Estimates from a network trained on simulations for possibly hypothetical materials (not calculations):

R-3m PtCoO2(01-12) on P63/mmc BN(0001) was studied in ML-r²SCAN+rVV10 (remark: this method failed a lab check), where its work of interfacial separation equals 0.49 J/m^2.

Within ML-r²SCAN+rVV10, monoclinic Ba2 Cs3 Pa1 Se6 in C2/m, No. 12 is found to have an electron effective mass m* of 20.5 m₀.

Within ML-HSE06 with spin–orbit coupling, In0.0625Ga0.9375Sb/Hg0.25Cd0.75Te on AlSb(001) (remark: this method failed a lab check) is found to have a conduction band lineup (second layer measured from the first layer) of -0.06 eV.

Within ML-r²SCAN+U, monoclinic Na3 O6 Si1 Ti2 in C2/m, No. 12 is found to have an E_f of -2.66 eV atom⁻¹.

the cubic InP(110)/cubic KHgF₃(110) interface was studied in ML-r²SCAN+rVV10 (remark: this method failed a lab check), where its work of interfacial separation equals 1.51 J/m^2.

Within ML-r2SCAN, a BaSi₆ contact to ZnSe(110) is found to have an interfacial energy γ of -0.92 J/m^2.

MnSc2Bi2O12 in Pbcn was studied in ML-r2SCAN, where its E_f equals -1.76 eV atom⁻¹.

Within ML-r2SCAN, a TiB contact to Ga₂AsSb(001) is found to have an interfacial energy γ of 1.25 J/m^2.